Neural-network predictions for materials that may not exist (not calculations)

Formula  Symmetry  Case  Functional  Remark  Result
KNbO3/CaTiO3 heterojunction, coherently strained to (001)-oriented BaTiO3  -  -  an ML model of a dielectric-dependent hybrid + spin-orbit coupling  this method failed a lab check  E_c(CaTiO3) - E_c(KNbO3) 0.78 eV
BaAl2S4 (barium aluminum sulfide)  P4/nbm, No. 125  for T = 300 K  ML-r2SCAN+rVV10  -  isotopically pure lattice thermal conductivity 5.6 W/(m K)
ZnSe (zinc monoselenide)  F-43m, No. 216  F_{Se}  ML-r2SCAN with HSE06 band edges  further charges may be stable  (0/+) defect level above the top of the valence band 2.08 eV
SiO2(110) (I-42d)/PbF2(111) interface  -  -  ML-r2SCAN+rVV10 with HSE06 band edges  -  E_v(SiO2) - E_v(PbF2) -1.42 eV
(113) SrPb(SeO4)2 surface  P-1, No. 2  -  ML-r²SCAN  -  surface energy γ 0.35 J/m²
Fe5Sb(AsO4)6  C2/m, No. 12  -  ML-r2SCAN+U  -  m_h 16.0 m₀
V2MnSO6  R3, No. 146  -  ML-r2SCAN+U and HSE06  -  ε_s 19.0
ML WS2 in contact with Y(10-10)  -  -  ML-r2SCAN+rVV10 with HSE06 band edges  this method failed a lab check  electron barrier height 0.64 eV